Surrogate-model predictions for real and hypothetical materials.

Q: What does ML-DFT (r2SCAN) give for ordered Ga0.75Al0.25 in Pmmm?
A: The Drude plasma frequency is 9.91 eV.

Task: estimate the ML-DFT (r2SCAN) result for Ba6AlP2Se3 in F-43m.
Answer: Drude plasma frequency 1.18 eV